Learned estimates of DFT results for known or invented materials (not first-principles results):

Calculations on P4/nmm SnO(001) covered by Imma SiB3(010) with ML-r²SCAN+rVV10 with HSE06 band edges yield a conduction offset (film less substrate) of 1.0 eV. With ML-r2SCAN, we obtain for tetragonal BaSiO4H2 (space group I-42d, No. 122) a predicted least direct gap slope with log volume of -5.6 eV. Calculations on trigonal LaMoS3 (space group P3m1, No. 156) (T/K = 300) with ML-r2SCAN yield a lattice thermal diffusivity of 1.3 mm²/s. With ML-r²SCAN+U, we obtain for ScSb3O6 (space group R-3) an elastic constant (C11) of 87 GPa. With ML-r²SCAN+U, we obtain for monoclinic KAs(SeMg4)2 (space group C2/m, No. 12) a gap slope with pressure of 41 meV/GPa. With ML-r²SCAN+rVV10 with HSE06 band edges, we obtain for the Rb_i defect in orthorhombic RbCuS (space group Pnma, No. 62) (remark: further charges may be stable) a transition level below conduction band (+1/0) of 0.2 eV. With ML-r2SCAN, we obtain for rhombohedral La3Rh2Ni7 (space group R-3m, No. 166) a cohesive energy with spin-orbit coupling of 4.8 eV/atom. Calculations on NiNb3S6 (space group P6322) with ML-r2SCAN yield an elastic constant (C44) of 50 GPa. With ML-r2SCAN, we obtain for orthorhombic Li2Co3B2 (space group Pbam, No. 55) a cohesive energy of 4.4 eV/atom. Calculations on tetragonal Y2MgAu4Zn3 (space group P-4m2, No. 115) with ML-r2SCAN yield a colour CIELAB (L*) of 84. With ML-r2SCAN, we obtain for triclinic La3Hf2Mn3W2O19 (space group P-1, No. 2) a lead of parallel spins over the best other order of -12 meV per magnetic atom. With ML-r2SCAN, we obtain for tetragonal La2Zn3GaAl4 (space group P-4m2, No. 115) a density of 5.4 g/cm³.